Estimates for ideal, clean interfaces

ML-r²SCAN+rVV10 predicts that Pbcm CaNb2O4(010) on Fm-3m CaO(100) has a work of interfacial separation of 0.7 J/m^2. ML-r²SCAN+rVV10 gives the Pt(001)/SiC(10$\bar{1}$0) (4H type) interface (remark: this method failed its lab check) a work of separation (WoS) of 4 J/m^2. ML-r²SCAN+rVV10 predicts that SrHfO$_3$(101) on BaHfN$_2$(001) has a work of interfacial separation of 2.8 J/m^2. ML-r²SCAN+rVV10 gives ScSi(111) on AlNbO$_4$(001) (remark: this method failed a lab check: work of separation) a work of interfacial separation of 0.8 J/m^2. ML-r²SCAN+rVV10 gives ScB$_2$(0001) on cubic TaN(100) a work of interfacial separation of 4.6 J/m^2. ML-r²SCAN+rVV10 predicts that rhombohedral RbLaS2(10-14) on a trigonal ZrS2(0001) substrate has a work of interfacial separation of 0.4 J/m^2. ML-r²SCAN+rVV10 predicts that Pm-3m LaPb3(111) on P4/mmm MnPd(110) has a work of interfacial separation of 2 J/m^2. ML-r²SCAN+rVV10 predicts that LiI(110) on GaSb(110) has a work of interfacial separation of 0.5 J/m^2. ML-r²SCAN+rVV10 gives La(001) on YTaO4(010) (M′-fergusonite structure) (remark: this method failed a lab check: a work of adhesion's change between two substrates) a work of separation (WoS) of 1.2 J/m^2. ML-r²SCAN+rVV10 gives ScS(100) on HoHg(100) a work of interfacial separation of 1.9 J/m^2. ML-r²SCAN+rVV10 gives Fe$_4$N(100) on Bi(0001) a work of interfacial separation of 1.8 J/m^2. ML-r²SCAN+rVV10 predicts that Cc Cu2GeSe3(010) on I-42d CuAlSe2(101) has a work of interfacial separation of 0.5 J/m^2. ML-r²SCAN+rVV10 gives NdPt$_2$(110) on SrRuO$_3$(100) a work of interfacial separation of 3.7 J/m^2. ML-r²SCAN+rVV10 predicts that KMgF$_3$(110) on Bi$_2$SiO$_5$(110) has a work of interfacial separation of 0.7 J/m^2. ML-r²SCAN+rVV10 predicts that Pm-3m NdCd(100) on Fm-3m LaMg3(100) has a work of interfacial separation of 2.3 J/m^2. ML-r²SCAN+rVV10 gives Nb$_3$S$_4$(10$\bar{1}$0) on K$_2$SnCl$_6$(110) (remark: this method failed a lab check: work of separation) a work of interfacial separation of 1.3 J/m^2. ML-r²SCAN+rVV10 gives Im-3m V(111) on Cmcm ZrGe2(001) a work of interfacial separation of 3.5 J/m^2. ML-r²SCAN+rVV10 gives VNi$_3$(101) on Pt$_2$Ge$_3$(100) a work of interfacial separation of 4.3 J/m^2. ML-r²SCAN+rVV10 gives Na$_2$Se(111) on Xe(110) a work of interfacial separation of 0.1 J/m^2. ML-r²SCAN+rVV10 gives P63/mmc Ru(0001) on Pm-3m ScRh3(111) a work of interfacial separation of 5.3 J/m^2. ML-r²SCAN+rVV10 gives Th(110) on tetragonal BaTiO$_3$(210) (remark: this method failed a lab check: work of separation) a work of interfacial separation of 2.6 J/m^2. ML-r²SCAN+rVV10 predicts that P63/mcm Y5Si3(0001) on I4/mcm CuAl2(110) has a work of interfacial separation of 2.9 J/m^2. ML-r²SCAN+rVV10 gives Ti(10$\bar{1}$0) on TaN(11$\bar{2}$0) (P$\bar{6}$2m) a work of interfacial separation of 5.1 J/m^2. ML-r²SCAN+rVV10 predicts that Ti(0001) on Cu$_2$SnTe$_3$(101) has a work of interfacial separation of 2.6 J/m^2. ML-r²SCAN+rVV10 predicts that Pnma TiB(210) on P63/mmc WS2(0001) (remark: this method failed a lab check: work of separation) has a work of interfacial separation of 0.7 J/m^2. ML-r²SCAN+rVV10 predicts that Pnma PdGe(011) on P21/c TaON(11-1) (remark: this method failed a lab check: work of separation) has a work of interfacial separation of 1.1 J/m^2. ML-r²SCAN+rVV10 predicts that Ni$_2$B(110) on NiGe(001) has a work of interfacial separation of 3.7 J/m^2. ML-r²SCAN+rVV10 gives the Cu$_3$Au(111)/rock salt-type NaF(001) interface (remark: this method failed a lab check: a work of adhesion's change between two substrates) a work of separation (WoS) of 0.4 J/m^2. ML-r²SCAN+rVV10 predicts that ThN(111) on TiGe$_2$(001) has a work of interfacial separation of 3 J/m^2. ML-r²SCAN+rVV10 gives Fm-3m SnTe(111) on P42/mnm TiO2(100) a work of interfacial separation of 0.4 J/m^2. ML-r²SCAN+rVV10 predicts that CaTi$_2$O$_4$(001) on ZnCO$_3$(10$\bar{1}$4) (remark: this method failed a lab check: work of separation) has a work of interfacial separation of 1.7 J/m^2. ML-r²SCAN+rVV10 predicts that TaGe$_2$(0001) on Li(111) has a work of interfacial separation of 2.1 J/m^2.